Q: What does ML-r2SCAN give for intermetallic Y$_{2}$Mg$_{14}$Al$_{5}$Zn$_{11}$ (C2/m, no. 12)?
A: The imaginary part of the dielectric constant due to interband transitions at 1.5 eV is 47.8.

Task: estimate the ML-r2SCAN result for LiPd2S4 (P2/m).
Answer: vib. free energy (1000 K) -317 meV atom⁻¹

Q: What does ML-r2SCAN+rVV10 with HSE06 band edges give for Ta on Zr's site in ZrSnS3 (Pnma) (in the growth that favours it most) (remark: further charges may be stable)?
A: The defect formation energy of the +1 charge state for E$_{F}$ at the valence band edge is -0.26 eV.

Task: estimate the ML-r2SCAN result for intermetallic VRh$_{3}$Pt$_{12}$ (P4/mmm, no. 123).
Answer: root mean square (RMS) electron velocity on the Fermi surface 3.06 ×10⁵ m/s

Task: estimate the ML-r2SCAN result for intermetallic Mg$_{2}$In$_{8}$Sn (P4/mmm, no. 123).
Answer: density of states at the Fermi level 0.409 per eV per atom

Task: estimate the ML-r2SCAN result for LaAgHf6 (Cm) (remark: probably metallic, and in good metals electrons carry most of the heat).
Answer: κ$_{min}$ 0.501 W/(m·K)

Q: What does ML-r2SCAN give for intermetallic LaAg$_{3}$Zn$_{2}$ (P6/mmm, no. 191)?
A: The bulk modulus B is 83 GPa.

Task: estimate the ML-r2SCAN result for La3RuZn (P21/m).
Answer: dielectric loss factor ε″ at 633 nm wavelength 23.2

Q: What does ML-r2SCAN give for BaMg$_{2}$O$_{3}$ (barium magnesium oxide) (Cmc2$_{1}$, no. 36)?
A: The predicted lowest direct bandgap is 4.07 eV.

Q: What does ML-r2SCAN+rVV10 give for Sr2CoRu (R3m)?
A: The average acoustic velocity is 1.90 km/s.

Task: estimate the ML-r2SCAN result for C$_{8}$H$_{9}$NO$_{6}$ (P$\bar{1}$, no. 2).
Answer: predicted band gap in the presence of spin-orbit coupling 2.90 eV

Q: What does ML-r2SCAN give for intermetallic Ti$_{5}$Fe$_{4}$Rh (P4/mmm, no. 123)?
A: The reflectivity for light of wavelength 450 nm is 49.9 %.

Task: estimate the ML-r2SCAN result for Ba$_{2}$CaO$_{3}$ (barium calcium oxide) (Immm, no. 71).
Answer: vib. free energy (600 K) -138 meV atom⁻¹

Task: estimate the ML-r2SCAN result for Nb2Pd3 (I4/mmm).
Answer: R$_{min}$ at the reflectivity dip 49.0 %

Task: estimate the ML-r2SCAN result for Ti$_{4}$Co$_{2}$O (titanium cobalt oxide) (Fd$\bar{3}$m, no. 227).
Answer: mean vibrational frequency 248 cm⁻¹

Q: What does ML-r2SCAN+rVV10 give for a film of cubic ZnTe (110) on cubic GaAs (111)A, lattice match 3?
A: The interface dipole Δ is 0.13 eV.